Surrogate-model predictions for known or invented materials (not simulated directly):

formula	theory	remark	Schottky barrier height for electrons [eV]
NbNi3 on CdTe(001)	ML-r2SCAN with HSE06 band edges	this method failed a lab check	0.5
Nb₂AlC deposited on CdSe(0001̄)	ML-r2SCAN with HSE06 band edges	this method failed a lab check	0.0
Zr3In on O-terminated diamond(001)	ML-r2SCAN with HSE06 band edges	this method failed a lab check	3.2
Gd on GaN(0001)	ML-r2SCAN with HSE06 band edges	this method failed a lab check; 4f levels left out	0.9
OsO2 on AlN(10-10)	ML-r2SCAN with HSE06 band edges	this method failed a lab check	3.4
Ru₂B₃ deposited on ZnO(0001)	ML-r2SCAN with HSE06 band edges	this method failed a lab check	-0.5
C₄₉-TiSi₂ deposited on AlN(0001)	ML-r2SCAN with HSE06 band edges	this method failed a lab check	2.6
MoNi₄ deposited on ZnTe(001)	ML-r2SCAN with HSE06 band edges	this method failed a lab check	1.5
Nb3Ga2 on Si(001), with segregated Sb	ML-r2SCAN with HSE06 band edges	this method failed a lab check	0.3
Ti₃AlC₂ deposited on Ga₂AsP(110)	ML-r2SCAN with HSE06 band edges	this method failed a lab check	0.8
PtSb on diamond(110)	ML-r2SCAN with HSE06 band edges	this method failed a lab check	4.1
YSn3 on 3C-SiC(001)	ML-r2SCAN with HSE06 band edges	this method failed a lab check	0.3
Ru₂B₃ deposited on BeTe(001)	ML-r2SCAN with HSE06 band edges	this method failed a lab check	1.8
Pt5Ga3 on 4H-SiC(000-1)	ML-r2SCAN with HSE06 band edges	this method failed a lab check	1.1
LaB₆ deposited on ZnS(001)	ML-r2SCAN with HSE06 band edges	this method failed a lab check	0.9
VIr on Si(111), with segregated N	ML-r2SCAN with HSE06 band edges	this method failed a lab check	0.6